These calculated values have been blurred a little, so none is exact.

According to approximate r2SCAN meta-GGA, the lowest obtained energy ΔE_min at 3.22 Å defect spacing and charge +1, measured from the closest-pair configuration for a F–Ga defect pair (F_O–Ga_Al) in α-Al2O3 (R-3c, no. 167) equals about 0.1 eV.
For the lowest obtained energy ΔE_min at 5.45 Å defect spacing and charge -2, measured from the closest-pair configuration of Pt on Si's site next to a vacancy of Si in diamond cubic Si (Fd-3m), approximate r2SCAN meta-GGA yields about 4.01 eV.
Checked the approximate r2SCAN meta-GGA lowest obtained energy ΔE_min at 4.54 Å defect spacing and charge +4, measured from the closest-pair configuration for a Si–vacancy defect pair (Si_Ga–V_N) in wurtzite GaN (remark: Si_Ga–v_N(+4) may not be converged) and got -0.9 eV.
In the case of a N–N defect pair (N_O–N_O) in zircon (ZrSiO4), the lowest obtained energy ΔE_min at 4.21 Å defect spacing and charge -2, measured from the closest-pair configuration from approximate r2SCAN meta-GGA is about -0.12 eV.
